These calculated values have been blurred a little, so none is exact

| Formula | Symmetry | System | Method | Remark | Result |
|---|---|---|---|---|---|
| monoclinic HfO₂ | P2₁/c, No. 14 | magnesium–zirconium complex (Mg(Hf)–Zr(Hf)) | approximate DFT-HSE06 | the host may rearrange around Mg_Hf–Zr_Hf(+1); a lower state of Mg_Hf–Zr_Hf(+1) may be missing; the host may rearrange around Mg_Hf(+1) | pair binding energy (positive if bound) for (Mg(Hf)–Zr(Hf))⁺ from Mg(Hf)⁺ + Zr(Hf)⁰ 0.29 eV |
| Si-I | - | aluminum–chromium complex (Al(Si)–Crᵢ) | approximate DFT-HSE06 | - | pair binding energy (positive if bound) for (Al(Si)–Crᵢ)⁺ from Al(Si)⁻ + Crᵢ⁺ + h⁺ 0.87 eV |
| hexagonal GaN | - | cadmium–zinc complex (Cd(Ga)–Zn(Ga)) | approximate DFT-HSE06 | - | pair binding energy (positive if bound) for (Cd(Ga)–Zn(Ga))⁻ from Cd(Ga)⁰ + Zn(Ga)⁻ -0.16 eV |
| β-Ga₂O₃ | C2/m, No. 12 | zinc–vacancy complex (Zn(Ga)–V(O)) | approximate DFT-HSE06 | - | pair binding energy (positive if bound) for (Zn(Ga)–V(O))⁻ from Zn(Ga)⁻ + V(O)⁰ 0.62 eV |
| α-Al2O3 | R-3c | Ge on Al's site next to Ti on Al's site | approximate DFT-HSE06 | - | pair binding energy (positive if bound) for (Ge(Al)–Ti(Al))⁺ from Ge(Al)⁺ + Ti(Al)⁰ 0.18 eV |
| 4H-SiC | P63mc | P on C's site next to S on C's site | approximate DFT-HSE06 | - | pair binding energy (positive if bound) for (P(C)–S(C))²⁺ from P(C)⁺ + S(C)⁺ -0.83 eV |
| zinc-blende SiGe | F-43m | C on Si's site next to P on Ge's site, an ordered alloy | approximate DFT-HSE06 | C_Si–P_Ge(+1) can rearrange into a lower defect; C_Si(0) can rearrange into a lower defect | pair binding energy (positive if bound) for p-type limit, EF = Ev -0.27 eV |
| zinc-blende GaAs | - | tin–vacancy complex (Sn(Ga)–V(As)) | approximate DFT-HSE06 | Sn_Ga–v_As(-1) can rearrange into a lower defect; Sn_Ga–v_As can rearrange into a lower defect; v_As can rearrange into a lower defect | pair binding energy (positive if bound) for n-type limit, EF = Ec 1.5 eV |
| ZrSiO4 | I41/amd | F on O's site next to N on O's site | approximate DFT-HSE06 | the host may rearrange around F_O–N_O(-2); the host may rearrange around F_O(-1) | pair binding energy (positive if bound) for (F(O)–N(O))²⁻ from F(O)⁻ + N(O)⁻ -0.29 eV |